Learned estimates of DFT results for materials that may not exist.

[ML-r2SCAN+rVV10 with HSE06 band edges] In(101)/1L-α-In2Se3 (tetrahedral In down) junction (remark: this method failed a lab check): n-type barrier height = 0.2 eV
[ML-r2SCAN+rVV10] cubic Na(100)/orthorhombic SrSi6N8(100) junction (remark: this method failed a lab check): W_sep = 1.3 J/m2
[ML-r2SCAN] ZnBeAlPN4 (P21/c, no. 14), at 300 K: monoisotopic lattice thermal conductivity = 37 W/mK
[ML-r2SCAN] MnMo6PdRh (Fdd2): intraband plasma frequency = 3.1 eV